These calculated values have been blurred a little, so none is exact

{"formula": "bixbyite In2O3", "sg": "Ia-3", "case": "Zr_In-O_i pair", "xc": "approximate HSE06", "energy lowering upon pairing, Zr_In(+1) + O_i(0) → Zr_In–O_i(+1) [eV]": 0.56}
{"formula": "CdTe", "sg": "F-43m", "case": "migration of interstitial Fe, zinc-blende, charge +2, unpaired electrons: 4", "xc": "approximate r2SCAN", "remark": "The search reached its limit of time before it had tried every likely hop, so a lower path is likelier than usual", "kinetic barrier to long-range diffusion (in all three dimensions) [eV]": 0.85}
{"formula": "β-Ga2O3", "case": "Mg substituting for Ga paired with Hf substituting for Ga at nearest-neighbour distance", "xc": "approximate HSE06", "energy gain upon Hf_Ga(+1) + Mg_Ga(-1) → Hf_Ga–Mg_Ga(0) [eV]": 0.98}
{"formula": "cubic GaSb", "case": "H_i-H_i pair", "xc": "approximate HSE06", "binding energy of the neutral pair [eV]": 2.19}
{"formula": "orthorhombic NiSi", "case": "Sn_Ni–V_Ni complex", "xc": "approximate r2SCAN", "hopping barrier for long-range diffusion (along [0 1 0]) [eV]": 2.26}
{"formula": "wurtzite GaN", "case": "Sc on Ga's site next to Zn on Ga's site", "xc": "approximate HSE06", "Fermi-level-dependent binding energy at mid-gap [eV]": -0.01}
{"formula": "In0.5Ga0.5As, with In and Ga in alternate (001) planes (the real alloy is mostly random)", "case": "nearest-neighbor pair of a vacant As site and a Si_Ga substitution", "xc": "approximate HSE06", "binding energy when E_F lies at the conduction band's bottom [eV]": 0.06}
{"formula": "SnO2", "case": "O-site Cl with an adjacent O vacancy with charge +3, rutile", "xc": "approximate HSE06", "migration barrier (in all three dimensions) [eV]": 2.04}
{"formula": "monoclinic HfO2", "case": "1NN complex of C substituting for O with In substituting for Hf", "xc": "approximate HSE06", "remark": "the host may rearrange around C_O–In_Hf(+2)", "ε(+2/0) measured down from the conduction band edge [eV]": 2.69}
{"formula": "rhombohedral perovskite LaAlO3", "case": "nearest-neighbor pair of a vacant oxygen site and a Si_Al substitution", "xc": "approximate HSE06", "complex binding energy with E_F at the conduction band's bottom [eV]": 0.61}
{"formula": "alpha-quartz SiO2", "sg": "P3221", "case": "one Zr atom in place of a host Si atom immediately neighbouring Zr occupying one Si site", "xc": "approximate HSE06", "+1/0 thermodynamic level below the CBM [eV]": 7.08}
{"formula": "2H-WS2", "case": "complex of C in place of one S atom and C on the S site", "xc": "approximate HSE06", "binding energy (positive if they attract) (C_S(0) + C_S(0) → C_S–C_S(0)) [eV]": 0.54}
{"formula": "zinc-blende GaP", "sg": "F-43m", "case": "O on P's site next to S on P's site", "xc": "approximate HSE06", "charge-conserving binding energy for O_P(+1) + S_P(+1) → O_P–S_P(+2) [eV]": -0.39}
{"formula": "Hf0.5Zr0.5O2 in hafnia's polar orthorhombic form, with Hf and Zr in alternate (001) planes", "case": "nearest-neighbour pair of the La-on-Zr substitution and the H_i defect", "xc": "approximate HSE06", "0/-2 level, VBM-referenced [eV]": 3.96}
{"formula": "monoclinic ZrO2", "case": "C in place of one O atom next to Si substituting for Zr", "xc": "approximate HSE06", "complex binding energy, C_O(-2) + Si_Zr(0) → C_O–Si_Zr(-2) [eV]": 0.92}
{"formula": "α-Al2O3", "sg": "R-3c", "case": "nearest-neighbor pair of a Hf_Al substitution and fluorine on the oxygen site", "xc": "approximate HSE06", "binding energy (positive if they attract) (F_O(+1) + Hf_Al(0) → F_O–Hf_Al(+1)) [eV]": 0.05}